Machine-learning estimates, not calculations

a film of Mo<sub>2</sub>N(001) on InGaSb<sub>2</sub>(001) [zincblende (100)] was studied in surrogate r²SCAN+rVV10 (remark: this method failed a lab check: work of separation), where its work of separation W<sub>sep</sub> equals 2.04 J/m^2.